Rough figures, taken from calculations and perturbed at random

formula  space group  case  functional  remark  result
diamond  -  Sn occupying one C site directly beside N on the C sublattice  approximate HSE06  -  transition level above valence band (+1/0) 3.76 eV
α-GaN  -  Fe_Ga-Ge_Ga pair  approximate HSE06  -  +1/0 ionization level above the VBM 1.97 eV
β-Ga2O3  C2/m  substitutional F on the O site next to Si at a site normally held by Ga  approximate HSE06  F_O–Si_Ga(0) has rearranged away from the named sites; at or just beyond a band edge in HSE06  +2/0 level relative to the VBM 4.27 eV
α-Al2O3  -  interstitial O next to interstitial O  approximate HSE06  -  +1/0 level relative to the VBM 1.04 eV
Hf0.5Zr0.5O2 in hafnia's polar orthorhombic form, with Hf and Zr in alternate (001) planes  -  first-neighbour pair formed by one Sc atom in place of a host Hf atom and one Y atom in place of a host Zr atom  approximate HSE06  the host may rearrange around Sc_Hf–Y_Zr(+1)  location of ε(+1/0) above the valence band edge 1.11 eV
zinc-blende InP  -  1NN complex of a vacancy left by a missing In atom with Be at a site normally held by In  approximate HSE06  Be_In–v_In(0) can rearrange into a lower defect; the host may rearrange around Be_In–v_In(0); Be_In–v_In can rearrange into a lower defect  transition level above valence band (0/-3) 1.51 eV
polar orthorhombic HfO2  -  Si atom occupying a Hf site  approximate HSE06  -  0/-1 level relative to the VBM 4.97 eV
α-quartz GeO2  P3121  first-neighbour pair formed by a vacancy on the Ge sublattice and a single Hf atom replacing Ge  approximate HSE06  the host may rearrange around Hf_Ge–v_Ge(+2); the host may rearrange around Hf_Ge–v_Ge(+1); a lower state of Hf_Ge–v_Ge(+2) may be missing  +2/+1 charge-state transition energy above the VBM 0.3 eV
wurtzite ZnO  P63mc  Cl_O-V_O complex  approximate HSE06  -  (+3/+1) level measured from the valence band maximum 1.53 eV
wurtzite AlN  P63mc  magnesium atom occupying an aluminum site paired with a V_Al vacancy  approximate HSE06  Mg_Al–v_Al can rearrange into a lower defect  E(-1/-2) − E_VBM 3.01 eV
m-ZrO2  -  Ge occupying one Zr site in the first coordination shell of Nb at a site normally held by Zr  approximate HSE06  -  transition level above valence band (+1/-1) 4 eV
diamond cubic Si  Fd-3m  Bi on Si's site next to interstitial Si  approximate HSE06  -  +3/+1 charge-state transition energy above the VBM 0.94 eV
2H-MoS2  -  substitutional F on the S site and one F atom in place of a host S atom on neighbouring sites  approximate HSE06  F_S–F_S(+2) has its parts in two layers  location of ε(+2/+1) above the valence band edge 0.32 eV
cubic Y2O3  Ia-3  Hf at a site normally held by Y in the first coordination shell of the Si_Y substitutional defect  approximate HSE06  -  -1/-2 thermodynamic level (from VBM) 5.84 eV
MgO  Fm-3m  Ga on Mg's site next to N on O's site  approximate HSE06  -  ε(+1/0) referenced to the valence band edge 1.51 eV
crystalline InGaZnO4, with Ga and Zn ordered in rows  -  Mg_Zn-V_O complex  approximate HSE06  -  transition level above valence band (+2/0) 2.41 eV